ML estimates (not calculations).

With ML-hybrid DFT (HSE06), we obtain for a calcium substitutional on strontium in InAuSr2O3S in P4/nmm, no. 129 (remark: further charges may be stable) a (0/+) CTL below the CBM of 1.89 eV.
Calculations on ScBaBS4 in P21/m, no. 11 with ML-r²SCAN shifted to the HSE06 gap yield an optical anisotropy Δn (589 nm) of 0.107.
With ML-HSEsol, we obtain for BeSb2Te4 in P-3m1, no. 164 a volume of 29.6 Å³/atom.
With ML-r²SCAN with HSE06 band edges, we obtain for a zinc substitutional on calcium in CuCaAs in P63/mmc, no. 194 (Δμ at the growth limit of lowest defect ΔH_f) (remark: further charges may be stable) a formation energy (charge +1, Fermi level at VBM) of 1.92 eV.